# Learned estimates of DFT results

[ML-DFT (r2SCAN)] tetragonal CaY5Al2 (space group I4/mmm): modulus of rigidity = 30 GPa